Estimated by a model fitted to DFT

## YSi(010) on SmRh(111)
ML-predicted r2SCAN+rVV10 results
work of interfacial separation: 2.8 J/m²

## ScB12(100) on HoMg(100)
ML-predicted r2SCAN+rVV10 results
work of interfacial separation: 4.2 J/m²

## W2C(101) on ThO2(111)
ML-predicted r2SCAN+rVV10 results
remark: this method failed a lab check: work of separation
work of interfacial separation: 2 J/m²

## P-62m Pd2Ge(11-21) on P-6m2 WN(0001)
ML-predicted r2SCAN+rVV10 results
work of interfacial separation: 4.3 J/m²

## Al5C3N(0001) on K2Te(110)
ML-predicted r2SCAN+rVV10 results
work of interfacial separation: 0.4 J/m²

## Rh(111) on YAg(110)
ML-predicted r2SCAN+rVV10 results
work of interfacial separation: 3.9 J/m²

## BiInO3(110) on NdSe2(100)
ML-predicted r2SCAN+rVV10 results
work of interfacial separation: 0.8 J/m²

## P63/mmc Be(10-10) on I41/amd Sn(110)
ML-predicted r2SCAN+rVV10 results
work of interfacial separation: 1.6 J/m²

## Ta2N(10-10) on NiGe(011)
ML-predicted r2SCAN+rVV10 results
work of interfacial separation: 2.9 J/m²

## LaRh2(100) on Cu2ZnGeSe4(001)
ML-predicted r2SCAN+rVV10 results
remark: this method failed a lab check: work of separation
work of interfacial separation: 2.2 J/m²

## Rh(111) on WO2(111) (tugarinovite structure)
ML-predicted r2SCAN+rVV10 results
remark: this method has passed no lab check, and failed one on pairs that react
work of separation (WoS): 2.5 J/m²

## Cmcm CrB(010) on Pm-3m LuPd(100)
ML-predicted r2SCAN+rVV10 results
work of interfacial separation: 4 J/m²

## Nb(110) on top of TaN(10−11) (ε-TaN type)
ML-predicted r2SCAN+rVV10 results
remark: this method has passed no lab check, and failed one on pairs that react
work of separation (WoS): 4.1 J/m²

## Ca(111) on top of TiSi2(010) (C49 type)
ML-predicted r2SCAN+rVV10 results
remark: this method has passed no lab check, and failed one on pairs that react
work of separation (WoS): 2 J/m²

## Mo(110) on Xe(110)
ML-predicted r2SCAN+rVV10 results
remark: this method failed a lab check: work of separation
work of interfacial separation: 0.3 J/m²

## Sn(100) on CuAu(101)
ML-predicted r2SCAN+rVV10 results
work of interfacial separation: 1.8 J/m²

## P-6m2 WC(10-10) on Pm-3m TiIr3(110)
ML-predicted r2SCAN+rVV10 results
work of interfacial separation: 5.2 J/m²

## TaGe2(10-10) on ZnAl2S4(110)
ML-predicted r2SCAN+rVV10 results
remark: this method failed a lab check: work of separation
work of interfacial separation: 1.4 J/m²

## Ni3Sn4(001) on LaSF(001)
ML-predicted r2SCAN+rVV10 results
remark: this method failed a lab check: work of separation
work of interfacial separation: 0.9 J/m²

## Pm-3m LaPd3(110) on I4/m Ti5Se4(110)
ML-predicted r2SCAN+rVV10 results
work of interfacial separation: 1.8 J/m²

## Nb3Au(111) on Al(111)
ML-predicted r2SCAN+rVV10 results
work of interfacial separation: 3.4 J/m²

## Pd(111) on top of W5Si3-structured Mo5Si3(101)
ML-predicted r2SCAN+rVV10 results
remark: this method has passed no lab check, and failed one on pairs that react
work of separation (WoS): 4.5 J/m²

## YIr2(110) on LiGa(110)
ML-predicted r2SCAN+rVV10 results
work of interfacial separation: 3.1 J/m²

## Pm-3m NdZn(100) on Fm-3m SrO(100)
ML-predicted r2SCAN+rVV10 results
remark: this method failed a lab check: work of separation
work of interfacial separation: 1.6 J/m²

## Co2AlSi2(0001) on CdBr2(0001)
ML-predicted r2SCAN+rVV10 results
remark: this method failed a lab check: work of separation
work of interfacial separation: 0.3 J/m²

## Ti2AlN(0001) on Ag(110)
ML-predicted r2SCAN+rVV10 results
work of interfacial separation: 3.1 J/m²

## Pt(100) on AgAlS2(101)
ML-predicted r2SCAN+rVV10 results
remark: this method failed a lab check: work of separation
work of interfacial separation: 2.1 J/m²

## bcc W(110) on ScTaO4(11-1)
ML-predicted r2SCAN+rVV10 results
remark: this method failed a lab check: work of separation
work of interfacial separation: 1.9 J/m²

## HgIn(10-14) on Ti2O(01-11)
ML-predicted r2SCAN+rVV10 results
work of interfacial separation: 2 J/m²

## Ga(111) on CoPt(100)
ML-predicted r2SCAN+rVV10 results
work of interfacial separation: 3.8 J/m²

## Ag(100) on CuAu(101)
ML-predicted r2SCAN+rVV10 results
work of interfacial separation: 2.3 J/m²

## ScSe(100) on HfIr3(100)
ML-predicted r2SCAN+rVV10 results
work of interfacial separation: 3.4 J/m²